Estimated by a model fitted to DFT

We ran ML-estimated r2SCAN+rVV10 on Ac(111) grown on rhombohedral InSe(0001) (remark: this method failed a lab check: work of separation) and found that its ideal work of separation is 1.6 J/m^2.
We ran ML-estimated r2SCAN+rVV10 on Ti5Al2C3(0001) grown on LiPd(0001) and found that its ideal work of separation is 4.5 J/m^2.
We ran ML-estimated r2SCAN+rVV10 on Cr(110) grown on NdAlO3(10-14) (remark: this method failed a lab check: work of separation) and found that its ideal work of separation is 2.2 J/m^2.
When V(100) grown on CoGa(111) is calculated with ML-estimated r2SCAN+rVV10, the ideal work of separation is 5.1 J/m^2.
We ran ML-estimated r2SCAN+rVV10 on I41/a BaWO4(101) on C2/m Ca3V2O8(100) and found that its ideal work of separation is 1 J/m^2.
We ran ML-estimated r2SCAN+rVV10 on β-Co(110) grown on RbHoS2(10-14) (remark: this method failed a lab check: work of separation) and found that its ideal work of separation is 1.4 J/m^2.
We ran ML-estimated r2SCAN+rVV10 on V(100) grown on Sb2Te2Se(0001) (remark: this method failed a lab check: work of separation) and found that its ideal work of separation is 2.4 J/m^2.
When ScSb(100) grown on YB4(100) is calculated with ML-estimated r2SCAN+rVV10, the ideal work of separation is 1.5 J/m^2.
We ran ML-estimated r2SCAN+rVV10 on Cmcm CrB(010) on I-42d CdSnAs2(110) (remark: this method failed a lab check: work of separation) and found that its ideal work of separation is 2.7 J/m^2.
We ran ML-estimated r2SCAN+rVV10 on V3Ge(100) grown on TaTe4(100) and found that its ideal work of separation is 2.5 J/m^2.
We ran ML-estimated r2SCAN+rVV10 on Fd-3m HfMo2(110) on P63/mmc Ti(0001) and found that its ideal work of separation is 4.7 J/m^2.
When R-3m Ba3As2O8(01-12) on F-43m YNiBi(110) is calculated with ML-estimated r2SCAN+rVV10, the ideal work of separation is 0.8 J/m^2.